Neither calculated nor measured, every value below is a machine-learned model's estimate of what the named method would find. Some random noise has been added.

The surrogate DFT (r2SCAN) number for the segregation energy (final minus initial energy as the dopant leaves the semiconductor interior for the best interface site) of an interface between NiSi and SiGe(110) containing the C interstitial (remark: an idealized interface) is -2.25 eV.
The surrogate hybrid DFT (HSE06) data give the binding energy (positive if they attract) (between neutral defects) for Li replacing Ga next to Sc replacing Ga in zinc-blende GaAs (F-43m, #216) as 0.5 eV.
The short answer is that the surrogate DFT (r2SCAN) interface segregation energy for an interface between La (fcc) and Si(111) containing one F atom in an interstitial position (remark: an idealized interface) is -4.00 eV.
Within surrogate r2SCAN+rVV10, the work of separation (relaxed, with the impurity staying on whichever surface gives the lower energy) for Au(001) on Y$_2$SiO$_5$($\bar{1}$11) (X2 oxyorthosilicate type) with an amount of Cl equivalent to 2/3 ML where the two meet (remark: this method failed a lab check: a work of adhesion's change between two substrates) comes to about 1.24 J m-2.
At the surrogate hybrid DFT (HSE06) level, the pair binding energy for neutral defects (energy released on pairing) for Re on the Ge site complexed with Sc on the Si site in zinc-blende SiGe (chemically ordered alloy) is 1.4 eV.
If surrogate hybrid DFT (HSE06) is used for the copper interstitial complexed with the silver interstitial in zinc-blende ZnS (F$\bar{4}$3m, #216), the resulting E$_{bind}$ for neutral pair from neutral constituents (energy released on pairing) is about 0.54 eV.
When the (Cd_Ti–Sc_Sr) defect complex in tetragonal TiSrO3 is treated with surrogate hybrid DFT (HSE06), the binding energy (positive if they attract) (between neutral defects) is 3.77 eV.
If you need the incremental interstitial binding energy for the complex formed when a single Zr interstitial joins a vacancy whose nearest neighbours include three N in diamond cubic Si (Fd-3m) (remark: all defects neutral), surrogate hybrid DFT (HSE06) gives about 2.74 eV.
As for the Al(111)/Ti-terminated TiB$_2$(0001) (aluminium diboride type) stack with B at 5.4 atoms per nm² between the layers (remark: not checked against measurements), the work of separation (relaxed separated slabs minus the joined interface, per unit area, with the impurity on its preferred side) with surrogate DFT (r2SCAN) comes out at 3.16 J m-2.
For the segregation energy (negative when the best interface site is more stable than a site inside the semiconductor) for one H atom in an interstitial position at the interface of Y$_2$Au on Ge(001) (remark: an idealized interface), the surrogate DFT (r2SCAN) value is -2.2 eV.
Q: What is the surrogate r2SCAN+rVV10 work of separation (relaxed, with the impurity staying on whichever surface gives the lower energy) for a film of Zn(0001) on B-terminated W$_2$B(001) (CuAl2 type) with 9.7 atoms/nm² of C at the interface (remark: this method has passed no lab check, and failed one on pairs that react)? A: 1.30 J m-2.
